Surrogate-model predictions

Compound	Functional	Remark	Work of separation [J m⁻²]
Pd(111)/V-terminated A15-structured V₃Si(001)	ML-estimated r²SCAN+rVV10	this method has passed no lab check, and failed one on pairs that react	4.4